Estimates, from a fitted model

Columns: ML-estimated shear modulus G [GPa]; ML-estimated highest phonon frequency [cm⁻¹]
ZnCo₄AsB₂ | 83 620